## orthorhombic BeMgTe2 (110) (Pna21)
ML-r²SCAN+rVV10 results
specific surface energy: 0.45 J/m²

## tetragonal Ga2O4Pb (001) (I41/a)
ML-r²SCAN results
specific surface energy: 0.85 J/m²

## monoclinic BiGaPd8Pt3 (110) (C2/m)
ML-r²SCAN results
specific surface energy: 1.46 J/m²

## orthorhombic Nb14RhSn (010) (Cmmm)
ML-r²SCAN results
specific surface energy: 2.11 J/m²

## orthorhombic BeNaO4P (011) (Pna21)
ML-r²SCAN results
specific surface energy: 0.76 J/m²

## cubic GeTi (110) (Fd-3m)
ML-GGA-PBEsol results
specific surface energy: 1.25 J/m²

## hexagonal Al3Lu5 (11-22) (P63/mcm)
ML-r²SCAN results
specific surface energy: 1.24 J/m²

## Na2In2Te3Se (P31m), (11-20) surface
ML-r²SCAN+rVV10 results
specific surface energy: 0.39 J/m²

## Li2MgGe (F-43m), (110) surface
ML-r²SCAN+rVV10 results
specific surface energy: 0.85 J/m²

## monoclinic AuCa2Ge2 (100) (C2/m)
ML-r²SCAN results
specific surface energy: 0.92 J/m²

## hexagonal CoGeMoSe6 (10-10) (P63mc)
ML-r²SCAN+rVV10 results
specific surface energy: 0.45 J/m²

## La2Ru3As (R-3m), (0001) surface
ML-r²SCAN results
specific surface energy: 1.07 J/m²